Approximate values from a learned model for known or invented materials (not first-principles results).

With ML-r2SCAN+U, we obtain for CaMnO₂Br (space group #63) a conduction-band effective mass of 2.5 m_e.

Calculations on AgZrOF₃ (space group #86) with ML-r2SCAN meta-GGA yield a conduction-band effective mass of 0.7 m_e.